Estimates for ideal, clean interfaces

Formula	Functional	Remark	Ideal work of separation (W_sep) [J m⁻²]
NdPt2(100) [Fd-3m] deposited on LaCuOSe(102) [P4/nmm]	ML-predicted r²SCAN+rVV10	this method failed a lab check: work of separation	1.67
Nb3Sn(110) [Pm-3n] deposited on Bi2Ru2O7(110) [Fd-3m]	ML-predicted r²SCAN+rVV10	-	5.07
Pt(100) [Fm-3m] deposited on ThNi2(10-10) [P6/mmm]	ML-predicted r²SCAN+rVV10	-	5.59
Cmcm BaPd(010) on P-4m2 HgCdTe2(001) [zincblende (100)]	ML-predicted r²SCAN+rVV10	this method failed a lab check: work of separation	1.47